Please note that all values here are machine-learned estimates of the indicated method's results, not actual calculations or measurements. Some random noise has been added.

The complex binding energy (> 0 is attractive) for neutral pair from neutral constituents obtained with estimated HSE06 for a defect pair of Zr at an interstitial site and substitutional vanadium in diamond cubic Si is 2.3 eV.
The predicted pair binding energy (positive means attraction) for neutral pair from neutral constituents for the (Mn<sub>Si</sub>–Ti<sub>i</sub>) defect complex in Si (elemental silicon), using estimated HSE06, is about 2.3 eV.
In this work, the pair binding energy (energy cost of separating the pair) for neutral defects for a Co–S defect pair (Coᵢ–S_{Si}) in Si at the estimated HSE06 level is 1.29 eV.
With the estimated HSE06 functional, the E_b (isolated defects minus complex) for neutral pair from neutral constituents for the Fe-Ba pair (Fe_i–Ba_Ge) in zincblende Si0.5Ge0.5 (an ordered alloy) works out to 2.8 eV.
The estimated HSE06 result for the binding energy (positive if they attract) (between neutral defects) of Be on Si's site next to Ca on Si's site in zinc-blende SiGe (F-43m, an ordered alloy) is about 1.1 eV.
The binding energy Eb (energy released on pairing) for neutral pair from neutral constituents obtained with estimated HSE06 for a cobalt substitutional on silicon complexed with an oxygen substitutional on silicon in zinc-blende Si0.5Ge0.5 (F-43m, ordered alloy) is 1.1 eV.
Question: For the (O(i) + La(Ge)) complex in zincblende Si0.5Ge0.5 (ordered alloy phase), what is the binding energy (positive if they attract) (between neutral defects) in estimated HSE06? Answer: 1.60 eV.
Evaluating the E<sub>bind</sub> for neutral defects (energy cost of separating the pair) for the hydrogen-chromium pair (H<sub>i</sub>–Cr<sub>i</sub>) in Si-I with estimated HSE06 gives 1.50 eV.
When a substitutional Ti dopant complexed with a substitutional Mo dopant in diamond-cubic Ge is treated with estimated HSE06, the association energy (neutral pair from neutral constituents, positive if bound) is 0.5 eV.
The estimated HSE06 value of the E_bind (positive if bound) for neutral defects for a defect pair of a substitutional Ag atom and a Cl interstitial defect (Ag_Si–Cl_i) in diamond cubic Si is 1.4 eV.
The estimated HSE06 full dissociation energy (cost of separating the cluster into a vacancy and individual dopants, all neutral) for a vacancy whose nearest neighbours include three Sb and one P in diamond-cubic Ge is 6.1 eV.
Method: estimated HSE06; property: pair binding energy for neutral defects (energy cost of separating the pair); structure: Cl(i)–Pd(i) in diamond-cubic germanium (Fd-3m); value: 0.7 eV.
The short answer is that the estimated HSE06 association energy for neutral defects (isolated defects minus complex) for the Ge–Pd complex (Ge_Si–Pd_i) in diamond cubic silicon is 0.27 eV.
The entry for a Cd–W defect pair (Cd_Si–W_i) in zinc-blende Si0.5Ge0.5 (ordered alloy) records the estimated HSE06 binding energy (positive if they attract) (between neutral defects) as 1.61 eV.
